Within ML-r2SCAN+rVV10, amorphous La7Se42S51 (remark: a learned potential made the glass) is found to have an elastic modulus (E) of 13 GPa.

amorphous Zn32Ga13Hf13Te42 was studied in ML-r2SCAN+rVV10 (remark: a learned potential made the glass), where its elastic modulus (E) equals 45 GPa.

Within ML-r2SCAN+rVV10, amorphous 68.6GeO2·18.3B2O3·13SiO2 (remark: a learned potential made the glass) is found to have an elastic modulus (E) of 40 GPa.

Within ML-r2SCAN+rVV10, amorphous Ge9Se59Te32 (remark: a learned potential made the glass) is found to have an elastic modulus (E) of 16 GPa.

amorphous Fe52Co17P31 was studied in ML-r2SCAN meta-GGA (remark: a learned potential made the glass; the modulus is about 15% above a fully relaxed glass's), where its elastic modulus (E) equals 159 GPa.

Within ML-r2SCAN+rVV10, amorphous B57Si29Ca14 oxide (remark: a learned potential made the glass) is found to have an elastic modulus (E) of 47 GPa.

Within ML-r2SCAN meta-GGA, amorphous Ni35Zr31Ta9B25 (remark: a learned potential made the glass; the modulus is about 15% above a fully relaxed glass's) is found to have an elastic modulus (E) of 139 GPa.

Within ML-r2SCAN meta-GGA, amorphous Nb64Ni5B31 (remark: a learned potential made the glass; the modulus is about 15% above a fully relaxed glass's) is found to have an elastic modulus (E) of 193 GPa.

Within ML-r2SCAN+rVV10, amorphous Mg50Zr38Zn12 oxide (remark: a learned potential made the glass) is found to have an elastic modulus (E) of 129 GPa.

Within ML-r2SCAN+rVV10, amorphous 80Ta2O5·11Al2O3·9Ga2O3 (remark: a learned potential made the glass) is found to have an elastic modulus (E) of 92 GPa.

amorphous Fe81Ti7Al4B8 was studied in ML-r2SCAN meta-GGA (remark: a learned potential made the glass; the modulus is about 15% above a fully relaxed glass's), where its elastic modulus (E) equals 143 GPa.

amorphous (Ga2O3)0.9(Y2O3)0.1 was studied in ML-r2SCAN+rVV10 (remark: a learned potential made the glass), where its elastic modulus (E) equals 116 GPa.

Within ML-r2SCAN+rVV10, amorphous Co3Si10B74H13 (ρ = 2.061 g/cm³) (remark: a learned potential made the glass) is found to have an elastic modulus (E) of 192 GPa.

Within ML-r2SCAN+rVV10, amorphous As46Se54 (remark: a learned potential made the glass) is found to have an elastic modulus (E) of 15 GPa.

Within ML-r2SCAN+rVV10, amorphous 84.4SiO2·8.7K2O·6.9Al2O3 (remark: a learned potential made the glass) is found to have an elastic modulus (E) of 54 GPa.

amorphous Pb78Si6S16 was studied in ML-r2SCAN+rVV10 (remark: a learned potential made the glass), where its elastic modulus (E) equals 27 GPa.